Surrogate-model predictions

An extra, interstitial N atom beside Ca at an Al site in wurtzite AlN was studied in ML-estimated HSE06 (remark: shallow levels aren't counted), where its E(-2/-4) − E_VBM equals 5.32 eV.

Ge on Zr's site next to interstitial vanadium (V, which isn't a vacancy) in monoclinic ZrO2 (P21/c) was studied in estimated hybrid DFT (HSE06) (remark: shallow levels aren't counted), where its transition level above valence band (+3/+2) equals 2.39 eV.

Within ML-HSE06, Br on O's site next to interstitial Ni in α-Al2O3 (R-3c) (remark: shallow levels aren't counted) is found to have a (+2/+1) level measured from the valence band maximum of 3.83 eV.

Cl on C's site next to Ni on C's site in 3C-SiC (F-43m) was studied in ML-HSE06 (remark: shallow levels aren't counted), where its +2/+1 level relative to the VBM equals 0.77 eV.

A K atom occupying a Si site beside Fe at a Si site in sinoite (Si2N2O) was studied in surrogate HSE06 (remark: shallow levels aren't counted), where its -2/-3 level relative to the VBM equals 3.37 eV.

The nearest-neighbour pair of the Na-on-Zr substitution and Ga substituting for Si in zircon (ZrSiO4) was studied in ML-predicted HSE06 (remark: shallow levels aren't counted), where its energy of the -2/-3 transition above the valence band top equals 2.08 eV.

Within ML-estimated hybrid DFT (HSE06), a defect pair of Hf-site B and vanadium in an interstitial position in baddeleyite-type hafnium oxide (remark: shallow levels aren't counted) is found to have a (4+/3+) level relative to the valence band maximum of 0.08 eV.

A pair made of substitutional Si and a vanadium interstitial defect in carbon (Fd-3m) was studied in ML-estimated HSE06 hybrid DFT (remark: shallow levels aren't counted), where its ε(2+/+) − Ev equals 1.81 eV.

Within ML-predicted HSE06, the Cl_i-K_i complex in rock-salt MgO (remark: shallow levels aren't counted) is found to have a +1/0 thermodynamic level (from VBM) of 3.85 eV.

A Cu_i interstitial beside lithium substituting for hafnium in HfZrO4 (Pc) (an ordered alloy) was studied in ML-estimated HSE06 (remark: shallow levels aren't counted), where its transition level above valence band (-1/-2) equals 3.21 eV.

Within estimated HSE06, a nearest-neighbor pair of substitutional Pt on the Si sublattice and a Ge_Si substitution in silicon (remark: shallow levels aren't counted) is found to have a +2/+1 ionization level above the VBM of 0.01 eV.

Within estimated HSE06, Ba on La's site next to P on O's site in A-type La2O3 (remark: shallow levels aren't counted) is found to have a thermodynamic +4/+2 level above the valence band of 2.34 eV.

Within surrogate HSE06, Se on O's site next to Zr on Si's site in α-quartz SiO2 (remark: shallow levels aren't counted) is found to have a +1/0 ionization level above the VBM of 2.23 eV.

Within ML-HSE06, Be on In's site next to Fe on In's site in cubic In2O3 (remark: shallow levels aren't counted) is found to have an energy of the +1/0 transition above the valence band top of 0.92 eV.

Within ML-estimated HSE06, the N-on-O substitution immediately neighbouring Zn substituting for O in InGaZnO4 (P2/m) (an ordered alloy) (remark: shallow levels aren't counted) is found to have a +3/+2 level relative to the VBM of 1.63 eV.

Ni replacing a La atom next to a Si_Al substitution in rhombohedral perovskite LaAlO3 was studied in ML-estimated HSE06 (remark: shallow levels aren't counted), where its location of ε(+3/+2) above the valence band edge equals 0.04 eV.

A complex of substitutional B on the Ge sublattice and an Y atom occupying a Ge site in rutile GeO2 (P42/mnm) was studied in ML-predicted HSE06 (remark: shallow levels aren't counted), where its ε(+1/0) referenced to the valence band edge equals 0.24 eV.

The 1NN complex of a single Cl interstitial with Mg at a site normally held by Ga in β-Ga2O3 (C2/m) was studied in surrogate HSE06 (remark: shallow levels aren't counted), where its (0/-1) level measured from the valence band maximum equals 3.25 eV.

Within ML-estimated HSE06, a nearest-neighbor pair of a V_Ti vacancy and a Be atom occupying a Ti site in anatase TiO2 (I41/amd) (remark: shallow levels aren't counted) is found to have a 0/-2 level, VBM-referenced of 1.45 eV.

Phosphorus at the sulfur position next to vanadium at an interstitial site in molybdenite (MoS<sub>2</sub>) (P6<sub>3</sub>/mmc) was studied in estimated hybrid DFT (HSE06) (remark: shallow levels aren't counted), where its (0/+) CTL above the VBM equals 1.18 eV.

The nearest-neighbour pair of a vacant Si site and Sc substituting for Si in β-Si3N4 was studied in ML-HSE06 (remark: shallow levels aren't counted), where its location of ε(-3/-4) above the valence band edge equals 3.47 eV.

Within ML-HSE06, the nearest-neighbour pair of the V_O defect and a single O vacancy in hafnon, HfSiO4 (remark: shallow levels aren't counted) is found to have a 0/-1 level, VBM-referenced of 6.01 eV.

Within ML-predicted HSE06, carbon replacing a nitrogen atom next to magnesium replacing a boron atom in bulk hexagonal BN (remark: shallow levels aren't counted) is found to have a transition level for +2/+1 relative to the VBM of 0.45 eV.